ML estimates for materials that may not exist (not first-principles results)

Y6CrSi2S14 (P1) (at 300 K) was studied in ML-DFT (r2SCAN), where its 50% thermal conductivity accumulation frequency equals 41.7 cm-1.
Within ML-DFT (r2SCAN), Ba4MnRe2O12 (R-3m) (at 300 K) is found to have a 50% thermal conductivity accumulation frequency of 53.5 cm-1.
Within ML-r2SCAN+rVV10, BaLi2SnTe2S2 (C2) (at 300 K) is found to have a 50% thermal conductivity accumulation frequency of 30.3 cm-1.
Within ML-DFT (r2SCAN), Sm2S3 (samarium(III) sulfide) (Pnma) (at 300 K) is found to have a 50% thermal conductivity accumulation frequency of 50.8 cm-1.
Within ML-DFT (r2SCAN), Y3WO6(BO3) (P63) (at 300 K) is found to have a 50% thermal conductivity accumulation frequency of 55.0 cm-1.
Within ML-r2SCAN+rVV10, Sr7CaSiBi2P4 (P21) (at 300 K) is found to have a 50% thermal conductivity accumulation frequency of 31.0 cm-1.
Sc2In3CoBi2O12 (Imm2) (at 300 K) was studied in ML-r2SCAN+U, where its 50% thermal conductivity accumulation frequency equals 43.0 cm-1.
Within ML-DFT (r2SCAN), BAlMoO6 (F-43m) (at 300 K) is found to have a 50% thermal conductivity accumulation frequency of 97 cm-1.